Learned estimates of DFT results for known or invented materials

Compound & Space group & System & Functional & Remark & Result \\
\hline
amorphous Si32N40H28 at 2.553 g/cm³ & - & - & ML-r2SCAN & a learned potential made the glass & low-frequency dielectric constant 6.84 \\
Ac8MgS24Ti4Zn3 & P21/c, monoclinic & - & ML-DD-r2SCANH & - & estimated E_gap 2.21 eV \\
Sr7Al4Sn9 & Fmm2 & - & ML-r2SCAN & - & plasma frequency ωp 1.94 eV \\
β-AlIn0.25Ga0.75O3/β-Al1.25In0.5Ga0.25O3 on β-In0.25Ga1.75O3(010) & - & - & an ML model of a dielectric-dependent hybrid+SOC & this method failed a lab check & valence-band edge of β-AlIn0.25Ga0.75O3 above that of β-Al1.25In0.5Ga0.25O3 0.08 eV \\
F9Sn2Ta & P213, cubic & temp. 300 K & ML-r2SCAN+rVV10 & - & isotopically pure lattice thermal conductivity 0.52 W/mK \\
CaPtIn & P-62m & - & ML-r2SCAN & - & bulk resistivity at room temperature 25.4 μΩ-cm \\
As2Be2Sr (01-11) & P-3m1, trigonal & - & ML-r2SCAN+rVV10 & - & valence band maximum below the vacuum level 3.64 eV \\
interface between largely disordered CaHf and ZrO2 & - & - & ML-r2SCAN & a learned potential made the glass & unrelaxed interfacial separation energy per unit area 4.47 J/m2 \\